Predictions of a model fitted to DFT (not simulated directly).

1. Pd₅DyP₂ (103) surface (Immm, orthorhombic): ML-r²SCAN r²SCAN adsorption energy of N 0.04 eV
2. BaPtP (P213): ML-r²SCAN B_0 87 GPa
3. La₀.₅Bi₀.₅ScO₃/Ba₀.₅Sr₀.₅Zr₀.₂₅Ti₀.₇₅O₃ interface on KTa₀.₅Sb₀.₅O₃(001): an ML model of a dielectric-dependent hybrid + spin-orbit coupling (remark: this method failed a lab check) valence-band offset (La₀.₅Bi₀.₅ScO₃ minus Ba₀.₅Sr₀.₅Zr₀.₂₅Ti₀.₇₅O₃) 0.88 eV
4. KS₃O₉ (Cc, monoclinic): ML-r²SCAN effective mass of electrons 27.0 m_e
5. amorphous Si49Sc23Y20Ta8 oxide: ML-r²SCAN (remark: a learned potential made the glass) formation energy -3.26 eV per atom
6. YCuSeAl (P2₁/c, monoclinic): ML-r²SCAN predicted energy band gap 0.00 eV
7. (Ti,Sc)O_x-inserted amorphous SiO₂/HfO₂ (inserted cations: 75% Ti, 25% Sc): ML-r²SCAN (remark: a learned potential made the glass; this method failed a lab check; the HfO2 is largely crystalline) ΔV_th -0.066 V
8. RhAgKO₃F₃ (P2₁/c, monoclinic): ML-r2SCAN+U effective mass of a hole (m*_h) 5.4 m_e
9. BiIn2GaS6 (P21/m), Ga on Bi's site, in the growth that favours it most: ML-r2SCAN with HSE06 band edges (remark: further charges may be stable) defect formation energy at mid-gap 1.02 eV
10. (Pm,Ba)O_x-inserted amorphous SiO₂/HfO₂ (inserted cations: 75% Pm, 25% Ba): ML-r²SCAN (remark: a learned potential made the glass; this method failed a lab check; the HfO2 is largely crystalline) ΔV_th -0.825 V
11. a-Zr-Sc-Ta-O (cation ratio Zr:Sc:Ta = 65:27:8): ML-r2SCAN+rVV10 (remark: a learned potential made the glass) Young's modulus of elasticity 137 GPa
12. InYN2 (Pna21), N migration by the vacancy mechanism, charge: -3, path: the easiest: ML-HSE06 on a learned potential's paths E_m 1.36 eV
13. a-Y₀.₇Er₀.₃O₁.₅ in contact with GaN: ML-r2SCAN with hybrid band edges (remark: a learned potential made the glass; this method failed a lab check; 4f levels left out) electron injection barrier 1.32 eV
14. BiLuO₃/LaLuO₃ interface on PrScO₃(001): an ML model of a dielectric-dependent hybrid + spin-orbit coupling (remark: this method failed a lab check) valence-band offset (BiLuO₃ minus LaLuO₃) 0.59 eV
15. (V,Te)O_x-inserted amorphous SiO₂/HfO₂ (inserted cations: 75% V, 25% Te): ML-r²SCAN (remark: a learned potential made the glass; this method failed a lab check; the HfO2 is largely crystalline) ΔV_th -0.474 V
16. Cr₃VC₃N (P-6m2, hexagonal): ML-HSE predicted energy band gap 0.00 eV